Machine-learning estimates, not calculations

When B2 PrMg (110) grown on hexagonal MoN (101̄0) is calculated with ML-predicted r2SCAN+rVV10, the ideal work of separation (W_sep) is 3.04 J/m^2.
When hexagonal Ti₃Se₄ (101̄0) grown on cubic YPd₃ (110) is calculated with ML-predicted r2SCAN+rVV10, the ideal work of separation (W_sep) is 1.98 J/m^2.
When AuCu3-type TmIn₃ (111) grown on ε-GaSe (0001) is calculated with ML-predicted r2SCAN+rVV10 (remark: this method failed a lab check: work of separation), the ideal work of separation (W_sep) is 0.51 J/m^2.
We ran ML-predicted r2SCAN+rVV10 on P63/mcm Ti5Si3(10-10) on P4/mmm TiAlN2(001) [rock salt (100)] and found that its ideal work of separation (W_sep) is 3.4 J/m^2.
We ran ML-predicted r2SCAN+rVV10 on cubic Laves phase PrPt₂ (110) grown on rhombohedral Ga₂O₃ (011̄2) (remark: this method failed a lab check: work of separation) and found that its ideal work of separation (W_sep) is 2.13 J/m^2.
We ran ML-predicted r2SCAN+rVV10 on cubic TiN (100) grown on cubic Ca₃SnO (100) (remark: this method failed a lab check: work of separation) and found that its ideal work of separation (W_sep) is 0.74 J/m^2.
When cubic ScSb (100) grown on rhombohedral InSe (0001) is calculated with ML-predicted r2SCAN+rVV10 (remark: this method failed a lab check: work of separation), the ideal work of separation (W_sep) is 0.21 J/m^2.
When hexagonal MoN (101̄0) grown on tetragonal BaNb₄O₆ (001) is calculated with ML-predicted r2SCAN+rVV10, the ideal work of separation (W_sep) is 2.03 J/m^2.
We ran ML-predicted r2SCAN+rVV10 on cubic GaSb (111)A grown on rhombohedral La₂GeI₂ (0001) and found that its ideal work of separation (W_sep) is 0.24 J/m^2.
We ran ML-predicted r2SCAN+rVV10 on cubic Ir (111) grown on hexagonal PbI₂ (0001) (remark: this method failed a lab check: work of separation) and found that its ideal work of separation (W_sep) is 0.53 J/m^2.
We ran ML-predicted r2SCAN+rVV10 on P4mm PbTiO3(100) on P-3m1 CaMg2Bi2(0001) and found that its ideal work of separation (W_sep) is 1.33 J/m^2.
When monoclinic MoO₂ (101̄) grown on cubic Co₂MnSi (110) is calculated with ML-predicted r2SCAN+rVV10, the ideal work of separation (W_sep) is 1.82 J/m^2.
We ran ML-predicted r2SCAN+rVV10 on orthorhombic V₂C (010) grown on tetragonal GeO₂ (100) (remark: this method failed a lab check: work of separation) and found that its ideal work of separation (W_sep) is 3.18 J/m^2.
When Ag(111) on SiC(110) (zinc blende structure) is calculated with ML-predicted r2SCAN+rVV10 (remark: this method failed its lab check), the separation work is 1.94 J/m^2.
We ran ML-predicted r2SCAN+rVV10 on Fm-3m Pb(100) on Fm-3m Cu(110) and found that its ideal work of separation (W_sep) is 2.03 J/m^2.
We ran ML-predicted r2SCAN+rVV10 on half-Heusler VFeSb (100) grown on tetragonal PbTiO₃ (100) and found that its ideal work of separation (W_sep) is 1.65 J/m^2.